# Values estimated by a neural network for known or invented materials

Si0.52Al0.48Ox glass / ML-r²SCAN+rVV10 (remark: a learned potential made the glass) / formation energy: -3.04 eV/atom
Bi0.85Ta0.15Ox glass / ML-r²SCAN+rVV10 (remark: a learned potential made the glass) / formation energy: -1.66 eV/atom
a-H50C37Si13 (ρ = 2.680 g/cm³) / ML-r²SCAN+rVV10 (remark: a learned potential made the glass) / formation energy: 0.13 eV/atom
amorphous Ge42Si22Se36 / ML-r²SCAN+rVV10 (remark: a learned potential made the glass) / formation energy: -0.06 eV/atom
Zn0.55Mg0.29Al0.16Ox glass / ML-r²SCAN+rVV10 (remark: a learned potential made the glass) / formation energy: -2.22 eV/atom
Ti0.52La0.27Hf0.21Ox glass / ML-r²SCAN+rVV10 (remark: a learned potential made the glass) / formation energy: -3.58 eV/atom
As0.55Te0.45 glass / ML-r²SCAN+rVV10 (remark: a learned potential made the glass) / formation energy: 0.13 eV/atom
SiTiOx glass (Si:Ti = 62:38) / ML-r²SCAN+rVV10 (remark: a learned potential made the glass) / formation energy: -3.06 eV/atom
Ta0.82Ti0.15Si0.03Ox glass / ML-r²SCAN+rVV10 (remark: a learned potential made the glass) / formation energy: -3.06 eV/atom
amorphous In74Ge20Sn6 oxide / ML-r²SCAN+rVV10 (remark: a learned potential made the glass) / formation energy: -1.78 eV/atom
amorphous As18Sb5Te53Se24 / ML-r²SCAN+rVV10 (remark: a learned potential made the glass) / formation energy: 0.06 eV/atom
Zr0.55W0.27In0.18Ox glass / ML-r²SCAN+rVV10 (remark: a learned potential made the glass) / formation energy: -2.92 eV/atom
amorphous Al53B19W15Na13 oxynitride with 12% N / ML-r²SCAN+rVV10 (remark: a learned potential made the glass) / formation energy: -2.59 eV/atom
Sn0.36H0.25N0.21Ti0.18 glass (mass density 2.561 g cm⁻³) / ML-r²SCAN+rVV10 (remark: a learned potential made the glass) / formation energy: -0.30 eV/atom
C0.67Te0.33 glass (mass density 2.289 g cm⁻³) / ML-r²SCAN+rVV10 (remark: a learned potential made the glass) / formation energy: 0.37 eV/atom
amorphous Si70Ca30 oxynitride with 31% N / ML-r²SCAN+rVV10 (remark: a learned potential made the glass) / formation energy: -2.49 eV/atom
Zn0.62W0.26Ge0.12Ox glass / ML-r²SCAN+rVV10 (remark: a learned potential made the glass) / formation energy: -1.87 eV/atom
amorphous Ni43Ta39Si18 / ML-r2SCAN (remark: a learned potential made the glass) / formation energy: -0.27 eV/atom
amorphous Co43Zr49Si8 / ML-r2SCAN (remark: a learned potential made the glass) / formation energy: -0.19 eV/atom
Ta0.78Al0.22Ox glass / ML-r²SCAN+rVV10 (remark: a learned potential made the glass) / formation energy: -3.06 eV/atom
amorphous Ag31Se69 / ML-r²SCAN+rVV10 (remark: a learned potential made the glass) / formation energy: 0.02 eV/atom
silicon calcium barium oxynitride glass (Si0.73Ca0.2Ba0.07O0.532N0.798) / ML-r²SCAN+rVV10 (remark: a learned potential made the glass) / formation energy: -1.93 eV/atom
Zr0.5Se0.24Sn0.18Ge0.08 glass / ML-r²SCAN+rVV10 (remark: a learned potential made the glass) / formation energy: -0.78 eV/atom
glassy Ni0.82Mo0.18 / ML-r2SCAN (remark: a learned potential made the glass) / formation energy: 0.12 eV/atom
zirconium aluminum silicon oxynitride glass (Zr0.81Al0.11Si0.08O0.778N0.778) / ML-r²SCAN+rVV10 (remark: a learned potential made the glass) / formation energy: -2.53 eV/atom
amorphous Hf65Nb23Y12 oxide / ML-r²SCAN+rVV10 (remark: a learned potential made the glass) / formation energy: -3.54 eV/atom
Ta0.33Ti0.3Zr0.28Te0.09 glass / ML-r2SCAN (remark: a learned potential made the glass) / formation energy: 0.00 eV/atom
Ta0.54Y0.46Ox glass / ML-r²SCAN+rVV10 (remark: a learned potential made the glass) / formation energy: -3.44 eV/atom
amorphous Ga47Zn43Pb10 oxide / ML-r²SCAN+rVV10 (remark: a learned potential made the glass) / formation energy: -1.80 eV/atom
bismuth aluminum oxynitride glass (Bi0.88Al0.12O0.6N0.6) / ML-r²SCAN+rVV10 (remark: a learned potential made the glass) / formation energy: -0.83 eV/atom
silicon-boron-nitrogen glass (17 at.% Si, 26 at.% B and 57 at.% N, mass density 2.682 g cm⁻³) / ML-r²SCAN+rVV10 (remark: a learned potential made the glass) / formation energy: -1.02 eV/atom
Hf0.48Ta0.36Si0.16Ox glass / ML-r²SCAN+rVV10 (remark: a learned potential made the glass) / formation energy: -3.32 eV/atom